compound	theory	remark	n-type SBH [eV]
tetragonal molybdenum disilicide (110)/rhombohedral SnSb2Te4(0001) interface	ML-r²SCAN+rVV10 with HSE06 band edges	this method failed a lab check	-0.18